formula & space group & method & m*_pol (electron) [m0] \\
\hline
triclinic AlAg₂SbS₄ & P1, No. 1 & ML-r²SCAN & 0.94 \\
CsMgPa2Br2F13 & P-1 & ML-r2SCAN+rVV10 and r2SCAN & 14.0 \\
hexagonal Eu₃UO₉B & P6₃, No. 173 & ML-r²SCAN & 7.6 \\
triclinic Al₆InAg₂₄GdF₄₈ & P1, No. 1 & ML-r²SCAN & 1.15 \\
monoclinic SnO₈P₂ & C2/m, No. 12 & ML-r2SCAN+rVV10 and r2SCAN & 5.1 \\
orthorhombic MgBa₂As₂ & Ibam, No. 72 & ML-r2SCAN+rVV10 and r2SCAN & 0.48 \\
ScNbO4 & P2/c & ML-r²SCAN & 4.3 \\
hexagonal Y₃MoO₉B & P6₃, No. 173 & ML-r²SCAN & 10.6 \\